# Neural-network predictions for materials that may not exist (not calculations)

Q: What does ML-r²SCAN give for Au<sub>4</sub>Ga<sub>2</sub>Sn [#65]?
A: The unscreened Drude plasma energy is 6.87 eV.

Q: What does ML-r²SCAN give for Mg<sub>8</sub>RhIr<sub>2</sub> [#71]?
A: The unscreened Drude plasma energy is 4.42 eV.

Task: estimate the ML-r²SCAN result for Ti<sub>6</sub>Co<sub>5</sub>Cu [#71].
Answer: unscreened Drude plasma energy 3.88 eV

Q: What does ML-r²SCAN give for Fe2Co2Ni2InAl [P3m1]?
A: The unscreened Drude plasma energy is 5.85 eV.